Predictions of a model fitted to DFT for materials that may not exist (not first-principles results)

ML-RPBE predicts that the (100) surface plane of Sc₂MgSb₂ (space group P4/mbm) has an adsorption energy of H by RPBE of -0.7 eV.

ML-RPBE predicts that the (001) surface plane of Hf₄Ta₂Nb₃ (space group I4₁/amd) has an adsorption energy of O by RPBE of -2.8 eV.

an ML model of the study of adsorption in HSE06 (starting from r²SCAN's structures) gives the (111) surface of Zr3Zn3C (space group Fd-3m) an adsorption energy of CO by HSE06 of -3.2 eV.

ML-BEEF-vdW, on RPBE's structures gives the (210) surface of GeTaS3 (space group Pnma) an adsorption energy of CO by BEEF-vdW of -0.4 eV.

ML-RPBE gives the (110) surface of Tb2ScNi13P6 (space group F-43m) an adsorption energy of C by RPBE of 2.1 eV.

an ML model of the study of adsorption in HSE06+D4 (starting from r²SCAN's structures) gives the (10-10) surface of ScHf3Ti2C6 (space group P3m1) an adsorption energy of N by HSE06+D4 of -1.6 eV.

an ML model of the study of adsorption in HSE06+D4 (starting from r²SCAN's structures) gives the (110) surface plane of LaVO₄ (space group I4₁/amd) an adsorption energy of H by HSE06+D4 of 0.0 eV.

ML-RPBE predicts that the (101̄0) surface plane of Re₇MnGa₁₆ (space group P6̄m2) has an adsorption energy of C by RPBE of 2.3 eV.